Estimates for ideal, clean interfaces

Pnma ZrGe(010) on I4/mmm NbPd3(112) was studied in ML-estimated r2SCAN+rVV10, where its interfacial work of separation equals 3.31 J m-2.